Surrogate-model predictions for materials that may not exist:

Calculations on LiTe3 (space group Im-3m) with ML-r²SCAN+rVV10 (remark: without LO-TO splitting) yield a highest zone-center phonon of 170 cm-1.

With ML-HSE06, we obtain for InAlTe3 (space group Cc) an electronic permittivity of 8.0.

Calculations on In0.125Ga0.875Sb/Al0.125Ga0.875As0.375Sb0.625 on InAs(001) with ML-HSE06 + spin-orbit coupling (remark: this method failed a lab check) yield an electron barrier from the first layer into the second of -0.2 eV.

With ML-r²SCAN with hybrid band edges, we obtain for the a-CaO–SiGe interface (remark: a learned potential made the glass; this method failed a lab check) an electron barrier of 1.4 eV.

Calculations on a MgO(100)/PbSe(110) junction with ML-r²SCAN+rVV10 (remark: this method failed a lab check) yield a work of separation of 0.4 J/m².

Calculations on a film of Ti5Al2C3(0001) on SnF3(100) with ML-r²SCAN+rVV10 with HSE06 band edges (remark: this method failed a lab check) yield an electron barrier of 0.9 eV.

Calculations on the (13-1) surface of Bi2Ru2O7 (space group C2/c) with ML-r2SCAN yield an ionization potential of 4.7 eV.

With ML-r²SCAN with HSE06's shift, we obtain for a-Hf35.5Zr1.1O43.7N19.7 (remark: a learned potential made the glass; this method failed a lab check) an estimated Tauc gap of 3.6 eV.

With ML-r2SCAN, we obtain for the (102) surface of Nb10V14BSn7H2 (space group Pmmm) a surface energy of 2.0 J/m2.

Calculations on amorphous Ti68Mg17Nb10Fe5 oxide with ML-r2SCAN (remark: a learned potential made the glass) yield a static dielectric constant of 26.

With ML-DD-RSH-CAM, we obtain for S vacancy in AcRhS2Se (space group Cmc21) (remark: further charges may be stable) a transition level above valence band (0/-1) of 0.8 eV.

With ML-r2SCAN, we obtain for Sr2AgO2Br (space group R-3m) a shear modulus of 16 GPa.

Calculations on K4Na3Tl3O14 (space group I41/amd) with ML-HSE06 yield an estimated band gap of 2.3 eV.

With ML-r2SCAN, we obtain for PrP3O9 (space group C2) a hole mass of 7 m_e.

Calculations on BaSrZnGe (space group P4/nmm) with ML-HSE06 yield an estimated band gap of 0.0 eV.

With ML-r²SCAN+rVV10, we obtain for the (310) surface of Dy2MgS4 (space group Cmc21) (remark: 4f levels left out) an ionization potential of 5.8 eV.